Estimated by a model fitted to DFT

crystal & symmetry & case & method & migration barrier [eV] \\
\hline
C54 titanium disilicide & No. 70 & diffusion of the Zr_Si-Va_Si complex & estimated r2SCAN & 1.51 \\
rutile germanium(IV) oxide & No. 136 & C diffusing interstitially, charge state -2 & surrogate r2SCAN & 1.71 \\
θ-aluminum(III) oxide & No. 12 & Ru diffusing interstitially, charge state 0 & ML-estimated r2SCAN & 0.59 \\
Rh & Fm-3m & Hf migration by the vacancy mechanism, fcc, on Rh's site, paired with a vacancy of Rh & ML-r2SCAN & 1.97 \\
BeO & P63mc & Pt migration by the interstitial mechanism, wurtzite, charge 0 & ML-estimated r2SCAN & 0.85 \\
tetragonal tin(II) oxide & No. 129 & Hf diffusing interstitially, charge state +4 & ML-estimated r2SCAN & 1.34 \\
bixbyite diindium trioxide & No. 206 & I diffusing interstitially, charge state +3 & ML-estimated r2SCAN & 1.46 \\
SiO2 & P3221 & Br migration by the interstitial mechanism, α-quartz, charge +3 & ML-r2SCAN & 0.72 \\
Si & Fd-3m & Au migration by the vacancy mechanism, diamond-cubic, on Si's site, paired with a vacancy of Si, charge 0 & ML-r2SCAN & 1.13 \\
zincblende gallium monoarsenide & No. 216 & Sn diffusing interstitially, charge state +1 & ML-predicted HSE06 & 1.05 \\
zincblende zinc monosulfide & No. 216 & Al diffusing interstitially, charge state +3 & surrogate HSE06 & 1.59 \\
MoS2 & P63/mmc & Si migration by the interstitial mechanism, bulk 2H, charge +4 & ML-HSE06 & 1.66 \\
zincblende zinc telluride & No. 216 & diffusion of the I_Te-Va_Te complex, charge state +1 & estimated r2SCAN & 1.99 \\
β-gallium sesquioxide & No. 12 & diffusion of the C_Ga-Va_Ga complex, charge state -2 & surrogate r2SCAN & 3.2 \\
La2O3 & P-3m1 & C migration by the interstitial mechanism, hexagonal, charge +2 & surrogate HSE06 & 1.44 \\
MgO & Fm-3m & Ge migration by the interstitial mechanism, rock-salt, charge +4 & surrogate HSE06 & 2.54 \\
diamond-cubic germanium & No. 227 & diffusion of the Cu_Ge-Va_Ge complex, charge state +2 & surrogate HSE06 & 1.04 \\
3C-carborundum & No. 216 & diffusion of the N_Si-Va_Si complex, charge state 0 & ML-predicted r2SCAN & 5.66 \\
fcc gold & No. 225 & diffusion of the F_Au-Va_Au complex & ML-estimated r2SCAN & 0.5 \\
bixbyite scandium sesquioxide & No. 206 & Mn diffusing interstitially, charge state 0 & surrogate r2SCAN & 0.85 \\
SnO2 & P42/mnm & N migration by the interstitial mechanism, rutile, charge -1 & ML-predicted HSE06 & 1.7 \\
orthorhombic yttrium(III) fluoride & No. 62 & Ge diffusing interstitially, charge state +2 & ML-HSE06 & 1.37 \\
bixbyite yttrium sesquioxide & No. 206 & diffusion of the S_O-Va_O complex, charge state +2 & ML-estimated HSE06 & 1.87 \\
rocksalt tantalum(IV) carbide & No. 225 & diffusion of the Sb_C-Va_C complex & ML-estimated r2SCAN & 4.47 \\
zincblende gallium(III) antimonide & No. 216 & Mo diffusing interstitially, charge state +1 & ML-predicted r2SCAN & 0.84 \\
tetragonal zirconium(IV) oxide & No. 137 & Al diffusing interstitially, charge state +1 & surrogate r2SCAN & 1.85 \\
rhombohedral yttrium oxide fluoride & No. 166 & diffusion of the Fe_Y-Va_Y complex, charge state -2 & estimated r2SCAN & 3.08 \\
diamond-cubic carbon & No. 227 & diffusion of the Pt_C-Va_C complex, charge state 0 & estimated r2SCAN & 8.76 \\
Si3N4 & P63/m & Zn migration by the interstitial mechanism, β-phase, charge 0 & surrogate HSE06 & 0.15 \\
zincblende indium monophosphide & No. 216 & N diffusing interstitially, charge state -1 & estimated r2SCAN & 1.58 \\
GaP & F-43m & Re migration by the interstitial mechanism, zinc-blende, charge +1 & ML-estimated r2SCAN & 1.11 \\
WSe2 & P63/mmc & Zr migration by the interstitial mechanism, bulk 2H, charge +2 & ML-estimated r2SCAN & 1.72 \\